Approximate values: calculated results with some random noise added.

This section concerns W hopping between interstitial positions in monoclinic O$_{2}$Zr (P2$_{1}$/c, q=+6) (remark: r2SCAN's barrier changed by -0.81 eV from the smaller supercell to the larger, so it may not be converged in the cell's size; The r2SCAN search in 96 sites also met a path whose top is at only about 2.0 eV), whose upper-bound migration barrier for 3D percolation in approximate r2SCAN meta-GGA is 3.1 eV.
For monolayer BN stacked on monolayer InSe, the conduction band step from the bottom layer to the top layer expected from approximate r²SCAN+rVV10 with HSE06 band edges is 2.95 eV.
With approximate r2SCAN meta-GGA, the transition level ε(0/-1) measured from the VBM for the (Ti$_{\mathrm{Si}}$ + Sc$_{\mathrm{Si}}$) complex in 4H-CSi is 0.3 eV.
Using approximate HSE06 hybrid DFT, we find that the E$_{b}$ (isolated defects minus complex) for neutral pair from neutral constituents for the (La$_{\mathrm{Hf}}$ + In$_{\mathrm{Hf}}$) complex in baddeleyite-type HfO$_{2}$ (remark: the host may rearrange around In_Hf–La_Hf(0)) is 1.4 eV.
For a system consisting of the Al$_{0.8125}$Ga$_{0.1875}$As$_{0.625}$Sb$_{0.375}$/Al$_{0.6875}$Ga$_{0.3125}$As$_{0.5}$P$_{0.0625}$Sb$_{0.4375}$ heterojunction, coherently strained to (001)-oriented InP, the approximate HSE06 with spin–orbit coupling valence band step from the second layer to the first layer is 0.0 eV.
For reference, the approximate r²SCAN (Ansatz, on VASP's structure) ΔSBH for electrons for C for Si in plane 2 (site 1, with 2 Ge and 2 Si as neighbours) at a contact of amorphous Ti0.50(Si,Ge)0.50 on Si0.5Ge0.5, sample 9 is about -0.04 eV.
Next is Mn migration by the interstitial mechanism in Ge (Fd-3m, diamond-cubic, charge +1, unpaired electrons: 4) (remark: At the lowest form or the saddle a carrier is only weakly bound, and spreads over much of the supercell), where approximate r2SCAN meta-GGA puts the three-dimensional migration energy at 0.5 eV.
The approximate r²SCAN (Ansatz, on a learned potential's structure, mesh ang: 32) functional places the grain boundary segregation energy per defect for a Σ5(310) grain boundary in Mo with C at interstitial site 1, O at interstitial site 2 and substitutional C at the tight site at -1.35 eV.
Using approximate HSE06 hybrid DFT, we find that the metastable transition level ε(0/-1) measured from the VBM for C on Si's site next to interstitial H in beta-Si3N4 (P63/m) is 2.63 eV.
Approximate r2SCAN meta-GGA three-dimensional migration energy for Rh-vacancy-assisted migration of Rh-site Zn in fcc Rh (Fm$\bar{3}$m): 1.67 eV.
